BaThTa2O8 (P-1) by ML-r2SCAN => heat of formation -3.45 eV per atom
K3BiSe3 (P2_13, No. 198), neutral Se vacancy, under selenium-rich conditions by ML-r²SCAN+rVV10 => formation energy 2.41 eV
Sr4SbPBr2 (P2/m) by ML-r²SCAN+rVV10 => B_0 30.8 GPa
Cu(001)–MnP-type PdSi(011) interface by ML-r²SCAN+rVV10 (remark: this method failed a lab check) => interface separation energy 2.88 J/m²
Pb(001) on TiSi-ended Ti5Si3(10−11) (Mn5Si3 structure) by ML-r²SCAN+rVV10 (remark: this method failed a lab check) => interface separation energy 1.63 J/m²
GdHfTaO6 (P21/c) by ML-r2SCAN => m_h* 4.0 mₑ
LaBi3Se6 (P21/m), neutral Bi vacancy, Bi-rich by ML-r²SCAN+rVV10 => formation energy 2.61 eV
RbHgF3(100) deposited on Ni2Si(100) by ML-r²SCAN+rVV10 (remark: this method failed a lab check) => work of separation per unit area 2.43 J/m²
Dy2V5Se3S6 (P1, No. 1), neutral Se vacancy, under selenium-rich conditions by ML-r²SCAN+rVV10 => formation energy 3.59 eV
La2Ni12P7 (P-6) by ML-r2SCAN => B_0 171 GPa
Zr5Ga7 (P1, No. 1) by ML-HSE06 => predicted band-gap energy 0.00 eV
Y2Rh (I4/mmm, No. 139) by ML-r2SCAN => predicted band-gap energy 0.00 eV
Ti8AlCr3O2 (P6_3/mcm, No. 193) by ML-r2SCAN => electron-phonon resistivity at 300 K 146 uOhm cm
a-Zn0.61In0.22Sn0.17O1.28 by ML-r2SCAN (remark: a learned potential made the glass) => static dielectric constant 14.4
GeO2 (P4_2/mnm, No. 136), substitutional Al impurity at the Ge site by ML-HSE06 (remark: further charges may be stable) => E(0/-1) - E_VBM 0.27 eV
SrY2Nb2O9 (Cmc21) by ML-r2SCAN => ε_s 48.9
In0.1875Al0.8125As0.25Sb0.75/In0.625Al0.375P0.5Sb0.5, pseudomorphic on GaSb(001) by ML-HSE06 + SOC (remark: this method failed a lab check) => valence band offset E_v(In0.1875Al0.8125As0.25Sb0.75) − E_v(In0.625Al0.375P0.5Sb0.5) 0.09 eV
SiGe (Ge content 31.25%)/SiGe (Ge content 6.25%), pseudomorphic on Ge(110) by ML-HSE06 + SOC (remark: this method failed a lab check) => conduction band offset E_c(Si0.9375Ge0.0625) − E_c(Si0.6875Ge0.3125) -0.16 eV
Re(0001)–Sn-terminated orthorhombic perovskite-type SrSnO3(010) interface by ML-r²SCAN+rVV10 (remark: this method failed a lab check) => interface separation energy 2.39 J/m²
Ca5Sc14GaGe2Sb2 (R3m, No. 160) by ML-r2SCAN => plasma frequency ω_p 1.18 eV
CaGeSiO5 (C2/c, No. 15), substitutional P impurity at the Si site by ML-HSE06 (remark: further charges may be stable) => E(0/-1) - E_VBM 5.53 eV
Li3Ta3BeCd2H6O15 (C2/c, No. 15), (100) facet by ML-r²SCAN+rVV10 => valence band maximum below the vacuum level 6.38 eV
RuAl(110)–calcite-type CaCO3(10−14) interface by ML-r²SCAN+rVV10 (remark: this method failed a lab check) => interface separation energy 0.69 J/m²
AlSiOF5 (P1, No. 1) by ML-r²SCAN, quasi-harmonic to first order => r2SCAN-calculated average linear thermal expansivity at T = 300 K 16.6 ×10⁻⁶ K⁻¹